Surrogate-model predictions

crystal	functional	remark	result
Sr(111)/Zr-terminated orthorhombic perovskite-type SrZrO<sub>3</sub>(010) interface	ML-estimated r²SCAN+rVV10	this method failed a lab check: a work of adhesion's change between two substrates	separation work 1.16 J m⁻²
Ti(0001)/Nb-terminated 211 MAX-type Nb<sub>2</sub>AlC(0001) interface	ML-estimated r²SCAN+rVV10	this method has passed no lab check, and failed one on pairs that react	separation work 4.88 J m⁻²
Fe<sub>3</sub>O<sub>4</sub>(100) on a RuSe<sub>2</sub>(100) substrate	ML-estimated r²SCAN+rVV10	this method failed a lab check: work of separation	ideal work of separation (W<sub>sep</sub>) 1.47 J m⁻²
Ir<sub>3</sub>Ge<sub>7</sub>(110) on a Cu(111) substrate	ML-estimated r²SCAN+rVV10	-	ideal work of separation (W<sub>sep</sub>) 2.55 J m⁻²
NbTe<sub>2</sub>(20-1) on a Ru(0001) substrate	ML-estimated r²SCAN+rVV10	-	ideal work of separation (W<sub>sep</sub>) 1.92 J m⁻²
Ir(001)/rock salt-type KBr(001) interface	ML-estimated r²SCAN+rVV10	this method failed a lab check: a work of adhesion's change between two substrates	separation work 0.58 J m⁻²
Au(100) on a Ni<sub>3</sub>Si(110) substrate	ML-estimated r²SCAN+rVV10	-	ideal work of separation (W<sub>sep</sub>) 3.27 J m⁻²
P6/mmm ZrB2(11-20) on Pm-3m SmRh(100)	ML-estimated r²SCAN+rVV10	-	ideal work of separation (W<sub>sep</sub>) 4.33 J m⁻²
Hf<sub>3</sub>Si<sub>2</sub>(110) on a ZnP<sub>2</sub>(001) substrate	ML-estimated r²SCAN+rVV10	this method failed a lab check: work of separation	ideal work of separation (W<sub>sep</sub>) 2.87 J m⁻²
ScPt<sub>3</sub>(100) on a t-ZrO<sub>2</sub>(001) substrate	ML-estimated r²SCAN+rVV10	this method failed a lab check: work of separation	ideal work of separation (W<sub>sep</sub>) 1.99 J m⁻²
ScGe(010) on a Fe<sub>3</sub>Al(110) substrate	ML-estimated r²SCAN+rVV10	-	ideal work of separation (W<sub>sep</sub>) 2.77 J m⁻²
WSi<sub>2</sub>(101) on a NbB(111) substrate	ML-estimated r²SCAN+rVV10	-	ideal work of separation (W<sub>sep</sub>) 3.83 J m⁻²
Ir<sub>3</sub>Si(101) on a Bi<sub>2</sub>OS<sub>2</sub>(001) substrate	ML-estimated r²SCAN+rVV10	this method failed a lab check: work of separation	ideal work of separation (W<sub>sep</sub>) 1.63 J m⁻²
Im-3m Cs(100) on Pmc21 AlGaN2(010) [wurtzite (10-10)]	ML-estimated r²SCAN+rVV10	this method failed a lab check: work of separation	ideal work of separation (W<sub>sep</sub>) 0.81 J m⁻²
I-43d Cu15Si4(110) on Fm-3m LaBi(100)	ML-estimated r²SCAN+rVV10	-	ideal work of separation (W<sub>sep</sub>) 1.8 J m⁻²
NbO(100) on a BaCu<sub>2</sub>Se<sub>2</sub>(100) substrate	ML-estimated r²SCAN+rVV10	this method failed a lab check: work of separation	ideal work of separation (W<sub>sep</sub>) 2.7 J m⁻²